ML-HSE06 gives Sr16Ta3Fe3C16 [P4mm] an estimated bandgap of 0.00 eV. ML-HSE06 predicts that SnBiNaO$_{4}$ [Pmc2$_{1}$, No. 26] has an estimated bandgap of 3.31 eV.